These calculated values have been blurred a little, so none is exact

When the nearest-neighbour pair of substitutional Ti on the Hf site and substitutional Mg on the Hf site in ferroelectric orthorhombic HfO2 is calculated with approximate HSE06 (remark: the host may rearrange around Mg_Hf–Ti_Hf(+1); a lower state of Mg_Hf–Ti_Hf(+1) may be missing; the host may rearrange around Mg_Hf–Ti_Hf(0)), the transition level above valence band (+1/0) is 0.67 eV.